Estimated by a model fitted to DFT

Interstitial C next to interstitial H in monoclinic HfO2 in P21/c was studied in surrogate hybrid DFT (HSE06), where its binding energy (positive if they attract) (C_i(-2) + H_i(-1) → C_i–H_i(-3)) equals 0.38 eV.
Within ML-predicted hybrid DFT (HSE06), a complex of vanadium at an interstitial site and Fe at an interstitial site in Si-I is found to have a binding energy (positive if they attract) (Fe_i(0) + vanadium_i(+1) → Fe_i–vanadium_i(+1)) of 0.66 eV.
Within ML-estimated hybrid DFT (HSE06), the Nb–La complex (NbAl–LaAl) in α-Al₂O₃ in R3̄c is found to have a binding energy (positive if they attract) (between neutral defects) of 0.35 eV.
Within ML-predicted hybrid DFT (HSE06), the Sb–Li complex (SbC–LiSi) in zinc-blende SiC is found to have a binding energy (positive if they attract) (Li_Si(-2) + Sb_C(+1) → Li_Si–Sb_C(-1)) of 2.09 eV.
The Ta–Mg complex (TaGa–MgGa) in zinc-blende GaAs in F4̄3m was studied in ML-estimated hybrid DFT (HSE06), where its binding energy (positive if they attract) (Fermi level at the conduction band's bottom) equals 0.07 eV.
The Na–F complex (Naᵢ–Fᵢ) in wurtzite GaN was studied in ML-hybrid DFT (HSE06), where its binding energy (positive if they attract) (Fermi level at mid-gap) equals 0.85 eV.
The N–Bi complex (Nᵢ–Bi_Ge) in diamond-cubic Ge in Fd3̄m was studied in ML-predicted hybrid DFT (HSE06), where its binding energy (positive if they attract) (Bi_Ge(+1) + N_i(-1) → Bi_Ge–N_i(0)) equals 0.75 eV.
Within ML-hybrid DFT (HSE06), the Ni–Lu complex (Niᵢ–Lu_Zn) in wurtzite ZnO in P6₃mc is found to have a binding energy (positive if they attract) (between neutral defects) of 0.07 eV.
The Li–vacancy complex (Liᵢ–V_O) in monoclinic Ga₂O₃ was studied in ML-predicted hybrid DFT (HSE06), where its binding energy (positive if they attract) (Fermi level at the host's own trapped hole's level) equals -0.56 eV.
Within ML-estimated hybrid DFT (HSE06), the N–Fe complex (Nᵢ–Fe_Al) in wurtzite AlN is found to have a binding energy (positive if they attract) (Fe_Al(-1) + N_i(-3) → Fe_Al–N_i(-4)) of -0.54 eV.
The Re–Nb complex (ReMo–NbMo) in 2H-MoS₂ in P6₃/mmc was studied in surrogate hybrid DFT (HSE06), where its binding energy (positive if they attract) (Nb_Mo(-1) + Re_Mo(0) → Nb_Mo–Re_Mo(-1)) equals -0.07 eV.
The Si–B complex (SiO–BZr) in HfZrO₄ in Pc (ordered alloy) was studied in surrogate hybrid DFT (HSE06), where its binding energy (positive if they attract) (between neutral defects) equals 4.59 eV.
Within ML-estimated hybrid DFT (HSE06), the F–vacancy complex (Fᵢ–V_Si) in low quartz (SiO₂) is found to have a binding energy (positive if they attract) (Fermi level at mid-gap) of 1.7 eV.
The W–Ti complex (WGe–TiGe) in argutite (GeO₂) was studied in estimated hybrid DFT (HSE06), where its binding energy (positive if they attract) (between neutral defects) equals 0.14 eV.